Estimated by a model fitted to DFT

SiC, P in interstitial configuration in the +1 charge state, 4H | ML-estimated r2SCAN | hopping barrier for long-range diffusion 1.47 eV
monoclinic HfO2 [P21/c], nearest-neighbor pair of a Ni_i interstitial and calcium substituting for hafnium | estimated HSE06 (remark: shallow levels aren't counted) | ε(+2/+1) above the valence band maximum 0.26 eV